Machine-learning estimates, not calculations

Task: estimate the estimated r²SCAN+rVV10 result for tetragonal CaHCl(001) with a bcc W(110) overlayer (remark: this method failed a lab check: work of separation).
Answer: work of separation 0.49 J/m^2

Q: What does estimated r²SCAN+rVV10 give for zircon-type HfSiO4(101) with a cubic HfN(100) overlayer (remark: this method failed a lab check: work of separation)?
A: The work of separation is 1.84 J/m^2.

Task: estimate the estimated r²SCAN+rVV10 result for I4/mcm CoSn2(110) on Pm-3m ThTe(100).
Answer: work of separation 3.36 J/m^2

Q: What does estimated r²SCAN+rVV10 give for Fd-3m TiW(111) [bcc (111)] on P6/mmm SrPd5(10-10)?
A: The work of separation is 5.1 J/m^2.

Q: What does estimated r²SCAN+rVV10 give for orthorhombic BaAu2P4(001) with an A15 Cr3Si(100) overlayer (remark: this method failed a lab check: work of separation)?
A: The work of separation is 3.27 J/m^2.

Q: What does estimated r²SCAN+rVV10 give for orthorhombic Sr3P4(010) with a fergusonite GdNbO4(010) overlayer?
A: The work of separation is 0.88 J/m^2.

Q: What does estimated r²SCAN+rVV10 give for hexagonal GaN(0001)A with a hexagonal TaB2(0001) overlayer (remark: this method failed a lab check: work of separation)?
A: The work of separation is 4.66 J/m^2.

Task: estimate the estimated r²SCAN+rVV10 result for Al(111) on Sc2O3(110) (bixbyite structure) (remark: this method failed a lab check: a work of adhesion's change between two substrates).
Answer: work of separation 1.18 J/m^2

Q: What does estimated r²SCAN+rVV10 give for rhombohedral CsICl2(10-11) with a hexagonal Ti(10-10) overlayer (remark: this method failed a lab check: work of separation)?
A: The work of separation is 2.44 J/m^2.

Q: What does estimated r²SCAN+rVV10 give for GaSe(0001) (P63/mmc) with an α-AlAsO4(0001) overlayer?
A: The work of separation is 0.35 J/m^2.

Task: estimate the estimated r²SCAN+rVV10 result for trigonal Ag2BaS2(10-11) with a trigonal CaMg2N2(10-11) overlayer.
Answer: work of separation 0.71 J/m^2

Task: estimate the estimated r²SCAN+rVV10 result for Pmmn TaNi3(010) on Pm-3m Ca3SnO(100) (remark: this method failed a lab check: work of separation).
Answer: work of separation 1.69 J/m^2

Q: What does estimated r²SCAN+rVV10 give for orthorhombic YGe(111) with a fcc Au(100) overlayer?
A: The work of separation is 2.39 J/m^2.

Task: estimate the estimated r²SCAN+rVV10 result for PbFCl-type BaHBr(001) with a hexagonal MnAs(10-10) overlayer (remark: this method failed a lab check: work of separation).
Answer: work of separation 0.23 J/m^2

Q: What does estimated r²SCAN+rVV10 give for hexagonal NbB2(0001) with a C15 NdMg2(111) overlayer?
A: The work of separation is 3.73 J/m^2.

Task: estimate the estimated r²SCAN+rVV10 result for cubic YSb(100) with a tetragonal Ta2B(211) overlayer.
Answer: work of separation 2.44 J/m^2